These calculated values have been blurred a little, so none is exact.

For a system consisting of Bi incorporated on Ge or Si sites at the boundary between the Si0.5Ge0.5 layer and the underlying Si(111) (1.95×10¹⁴ per cm²) (remark: the alloy is an ordered stand-in), the approximate DFT-HSE06 partition energy in Si0.5Ge0.5 relative to Si is -0.02 eV.
Note that the approximate DFT-r2SCAN binding energy between a solute atom and a vacancy (positive if favourable) for aluminum-vacancy-assisted migration of aluminum-site rhenium in aluminum (Al) (remark: The lowest form has the vacancy as far from the guest as the definition allows, so they may repel, and be kept together only by the definition) is about 0.0 eV.
Approximate DFT-HSE06 predicts the E_seg (from bulk Si) for H_i at the Si/Si0.75Ge0.25(001) heterointerface (1.66×10¹⁴ per cm²) (remark: the alloy is an ordered stand-in) to be -0.02 eV.
Checked the approximate DFT-r2SCAN E(+1/0) - E_VBM for a Nb_Ti-Y_Ti pair in anatase (titanium dioxide) and got about 0.58 eV.
The predicted electron barrier from KNbO3 into Sr0.5Pb0.5TiO3 for the KNbO3/Sr0.5Pb0.5TiO3 heterojunction (substrate: PrScO3(001)) (remark: this method failed a lab check: barrier for electrons), using approximate dielectric-dependent hybrid+SOC, is about 0.36 eV.
System: I4/mmm Rb2HgO2 (001) with a C2/c V2Se9 (110) overlayer; functional: approximate r2SCAN+rVV10 with HSE06 band edges; hole barrier from V2Se9 into Rb2HgO2: 0.19 eV.
